Surrogate-model predictions

sapphire (aluminium oxide), defect pair of interstitial N and Zn on the Al site / ML-predicted HSE06 (remark: shallow levels aren't counted) / (+2/+1) thermodynamic transition level above the valence band edge: 0.88 eV
4H-carborundum, defect pair of Zn on the Si site and B on the Si site / surrogate HSE06 (remark: shallow levels aren't counted) / (-1/-2) thermodynamic transition level above the valence band edge: 1 eV
cubic yttrium(III) oxide [Ia3̄], defect pair of S on the O site and N on the O site / ML-HSE06 / binding energy (isolated defects minus complex) for N_O (q = +2) + S_O (q = +2) -> (N_O–S_O) (q = +4): 0.95 eV
carbon (C) [Fd3̄m], migration of the Pt interstitial, diamond-cubic, +2 charge state / ML-predicted HSE06 / migration barrier: 3.61 eV
alpha-quartz silicon dioxide [P3₂21], defect pair of interstitial vanadium and Be on the Si site / surrogate HSE06 (remark: shallow levels aren't counted) / (+1/0) thermodynamic transition level above the valence band edge: 3.32 eV
diamond cubic Si [Fd-3m], Pd on Si's site next to interstitial Fe / estimated HSE06 (remark: shallow levels aren't counted) / (0/-1) thermodynamic transition level below the conduction band edge: 0.19 eV
sinoite (disilicon dinitride oxide), defect pair of antisite O on the Si sublattice and F on the O site / ML-predicted HSE06 (remark: shallow levels aren't counted) / (0/-1) thermodynamic transition level above the valence band edge: 3.22 eV
zircon (ZrSiO₄), defect pair of interstitial K and a Si-site vacancy / surrogate HSE06 (remark: shallow levels aren't counted) / (+1/0) thermodynamic transition level above the valence band edge: 1.68 eV